Properties predicted by machine learning for materials that may not exist:

1. Na3NbS4 (Pnma), (101) surface, from the bulk band edges: ML-r²SCAN+rVV10 CBM depth below vacuum 2.82 eV
2. Ba2YCaCu (P4/mmm): ML-DFT (r2SCAN) cohesive energy 2.75 eV per atom
3. cubic AsCrGe (F-43m): ML-DFT (r2SCAN) saturation magnetic polarisation J_s 0.476 T
4. Sr2GaSbSe5 (Cmc21): ML-r²SCAN+rVV10 phonon band centre 124 cm-1